{"compound": "CsS6Ta", "space_group": "C2", "method": "ML-r²SCAN+rVV10", "effective mass (holes) [m₀]": 3.3}